Neural-network predictions for real and hypothetical materials (not simulated directly).

We ran ML-r²SCAN on Hf4SnS8(02-21) surface [R-3m] and found that its WF is 4.37 eV.
We ran ML-r²SCAN on FeNiSn [F-43m] and found that its estimated band gap is 0.00 eV.
We ran ML-r²SCAN on a film of CoIn2 on CdTe (110) and found that its interfacial energy γ is 0.48 J/m².
We ran ML-DD-r2SCANH with spin-orbit coupling on MnScInTe3 [P21/m] and found that its estimated band gap is 1.11 eV.